Surrogate-model predictions

Within estimated HSE06, the nearest-neighbour pair of As substituting for Ga and a single P atom replacing Ga in wurtzite GaN is found to have a binding energy evaluated at the valence band's top of -1.74 eV.

Within ML-HSE06, S hopping via vacancies in CdTe (space group F-43m) (zinc-blende, on Te's site, paired with a vacancy of Te, charge -2) is found to have a migration barrier of 1.93 eV.

Within surrogate HSE06, substitutional Ca on the Zr site in the first coordination shell of Y occupying one Hf site in Hf0.5Zr0.5O2 in hafnia's polar orthorhombic form, with Hf and Zr in alternate (001) planes is found to have a binding energy (positive if they attract) (Ca_Zr(0) + Y_Hf(-1) → Ca_Zr–Y_Hf(-1)) of 0.28 eV.

Cl on O's site next to Cl on O's site in alpha-SnO was studied in ML-HSE06, where its binding energy (positive if they attract) (Cl_O(+1) + Cl_O(+1) → Cl_O–Cl_O(+2)) equals -0.13 eV.

A complex of a Cr atom at an interstitial site and a F interstitial in diamond cubic Si (space group Fd-3m) was studied in ML-estimated HSE06, where its charge-conserving binding energy for Cr_i(+1) + F_i(+1) → Cr_i–F_i(+2) equals -0.07 eV.

Within ML-HSE06, Br interstitial, q = -1 in GaP (zinc-blende) is found to have a rate-limiting migration barrier of 0.95 eV.

Within surrogate HSE06, a nearest-neighbor pair of a vacant Ga site and substitutional Hf on the In sublattice in CuAu-I ordered InGaAs2 (space group P-4m2) (an ordered alloy) (remark: shallow levels aren't counted) is found to have a -1/-2 thermodynamic level (from VBM) of 0.34 eV.

Substitutional calcium on the hafnium sublattice paired with a manganese interstitial in monoclinic HfO2 was studied in ML-predicted HSE06, where its binding energy (positive if they attract) (Ca_Hf(-2) + Mn_i(+1) → Ca_Hf–Mn_i(-1)) equals 0.95 eV.

A nearest-neighbor pair of Sc replacing an Al atom and Ca replacing an Al atom in w-AlN was studied in ML-HSE06 (remark: shallow levels aren't counted), where its +1/0 thermodynamic level below the CBM equals 5.09 eV.

Within ML-predicted HSE06, substitutional F on the As site paired with a single Be atom replacing Ga at nearest-neighbour distance in zinc-blende GaAs (space group F-43m) (remark: shallow levels aren't counted) is found to have a ε(+1/-1) − E_V of 0.99 eV.

Zr substituting for Mg next to interstitial Na in rock-salt MgO was studied in ML-estimated HSE06, where its binding energy (positive if they attract) (Zr_Mg(0) + Na_i(+1) → Zr_Mg–Na_i(+1)) equals 0.25 eV.

Ge on interstitial sites carrying total charge 0 in WS2 (space group P63/mmc) (bulk 2H) was studied in ML-r2SCAN, where its long-range migration barrier equals 0.85 eV.

Within ML-estimated HSE06, Cu on B's site next to interstitial Cu in zinc-blende BAs (remark: shallow levels aren't counted) is found to have a ε(0/-1) referenced to the valence band edge of 0.67 eV.

A single As atom replacing N immediately neighbouring a vacant Si site in orthorhombic Si2N2O was studied in ML-predicted HSE06, where its binding energy associated with As_N(+1) + v_Si(+1) → As_N–v_Si(+2) equals 5.88 eV.

Within estimated r2SCAN, interstitial Zn in charge state 0 in Cu2O (space group Pn-3m) (cuprite) is found to have a kinetic barrier to long-range diffusion of 0.4 eV.

Nb occupying one La site and Hf occupying one Al site side by side in rhombohedral perovskite LaAlO3 was studied in ML-HSE06, where its equilibrium binding energy at the conduction band's bottom equals 0.63 eV.

Niobium in place of one silicon atom paired with phosphorus in place of one silicon atom in beta-Si3N4 was studied in ML-HSE06, where its Fermi-level-dependent binding energy at mid-gap equals 0.1 eV.

A Ca atom occupying a Ti site next to substitutional Se on the O sublattice in tetragonal SrTiO3 (space group I4/mcm) was studied in estimated HSE06, where its binding energy, neutral complex from neutral partners equals 1.4 eV.

Within ML-HSE06, a nearest-neighbor pair of N on the O site and substitutional Mg on the Ga sublattice in crystalline InGaZnO4, with Ga and Zn ordered in rows (remark: shallow levels aren't counted) is found to have a transition level above valence band (+3/-1) of 1.57 eV.

The O vacancy beside a Si_O substitution in rutile TiO2 (space group P42/mnm) was studied in ML-estimated HSE06 (remark: shallow levels aren't counted), where its thermodynamic +6/+2 level above the valence band equals 2.44 eV.

Diffusing He interstitials in TiN (space group Fm-3m) (rock-salt) was studied in ML-r2SCAN, where its migration energy equals 0.82 eV.

Ni migration by the interstitial mechanism in Ge (space group Fd-3m) (diamond-cubic, charge +1) was studied in ML-HSE06, where its long-range migration barrier equals 0.13 eV.

Be on Al's site next to C on Al's site in α-Al2O3 was studied in estimated HSE06, where its binding energy (positive if they attract) (Be_Al(0) + C_Al(+1) → Be_Al–C_Al(+1)) equals 1.12 eV.

Within ML-predicted HSE06, Na at a site normally held by Si with As occupying one Si site as its nearest neighbour in 4H-SiC is found to have a binding energy of the neutral pair of 2.94 eV.

Substitutional W on the Zr site and one Sr atom in place of a host Zr atom side by side in monoclinic ZrO2 (space group P21/c) was studied in estimated HSE06 (remark: shallow levels aren't counted), where its energy of the 0/-1 transition above the valence band top equals 3.4 eV.

Within ML-predicted HSE06, a single H interstitial immediately neighbouring a single Ca atom replacing Sc in bixbyite Sc2O3 is found to have a binding energy (Fermi level at mid-gap) of 0.44 eV.

Within surrogate r2SCAN, interstitial Zr diffusion in YOF (space group R-3m) (rhombohedral, charge +4) is found to have an activation energy for migration of 2.32 eV.

Substitutional Li on the Ni sublattice diffusing with a Ni vacancy in orthorhombic NiSi was studied in estimated r2SCAN, where its migration enthalpy equals 2.22 eV.

Within surrogate HSE06, the 1NN complex of Hf occupying one Ga site with substitutional Mo on the Ga site in monoclinic Ga2O3 is found to have a binding energy of the +1 complex of 0.07 eV.

Sc replacing an In atom next to a Na atom at an interstitial site in bixbyite In2O3 was studied in ML-predicted HSE06, where its charge-neutral pair binding energy equals 0.12 eV.

A complex of one H atom in an interstitial position and W occupying one In site at nearest-neighbour separation in zinc-blende InP (space group F-43m) was studied in ML-HSE06, where its complex binding energy with E_F at the conduction band's bottom equals 1.06 eV.

The Sb_Si substitutional defect immediately neighbouring the Al-on-Si substitution in low quartz (SiO2) was studied in surrogate HSE06, where its pair binding energy for a Fermi level at the valence band's top equals 0.13 eV.